Estimates for ideal, clean interfaces

Formula & Method & Remark & Work of separation [J/m²] \\
\hline
face-centered cubic Ni(100)/cubic NiAl(110) & surrogate r2SCAN+rVV10 & - & 4.68 \\
RuAl(110)/BaO-ended cubic perovskite-type BaTiO₃(001) interface & surrogate r2SCAN+rVV10 & this method failed a lab check: a work of adhesion's change between two substrates & 0.75 \\
cubic CoSi₂(111)/α-W(110) & surrogate r2SCAN+rVV10 & - & 4.49 \\
Pd(111)/MnP-type NiGe(011) interface & surrogate r2SCAN+rVV10 & this method has passed no lab check, and failed one on pairs that react & 3.36 \\
Au(001)/wurtzite-type AlN(112̄0) interface & surrogate r2SCAN+rVV10 & this method failed its lab check & 1.49 \\
orthorhombic K₂PtS₂(011)/orthorhombic AlInN₂(100) [wurtzite (11-20)] & surrogate r2SCAN+rVV10 & - & 0.66 \\
Cmce BaSiN2(010) on R-3c InF3(01-12) & surrogate r2SCAN+rVV10 & - & 0.75 \\
trigonal Ta₂C(0001)/cubic Ca₃SnO(110) & surrogate r2SCAN+rVV10 & this method failed a lab check: work of separation & 1.42 \\
hcp Os(0001)/orthorhombic CaTi₂O₄(001) & surrogate r2SCAN+rVV10 & - & 2.76 \\
monoclinic Y₂SiO₅(111̄)/triclinic In₄Sn₃O₁₂(001) & surrogate r2SCAN+rVV10 & - & 1.74 \\
tetragonal Rb₂HgO₂(001)/cubic ZrOS(100) & surrogate r2SCAN+rVV10 & - & 1.24 \\
rutile IrO₂(110)/tetragonal MoO₂(001) & surrogate r2SCAN+rVV10 & - & 1.88 \\
P63/mmc Nb2AlC(0001) on Fd-3m ZrMo2(111) & surrogate r2SCAN+rVV10 & - & 5.94 \\
β-TeO₃(011̄2)/orthorhombic Ag₂GeO₃(010) & surrogate r2SCAN+rVV10 & - & 1.53 \\
tetragonal Nb₄O₅(100)/tetragonal MnIr(110) & surrogate r2SCAN+rVV10 & - & 3.47 \\
Pm-3m TbHg(100) on I4/mmm Na3PaF8(110) & surrogate r2SCAN+rVV10 & this method failed a lab check: work of separation & 1.46 \\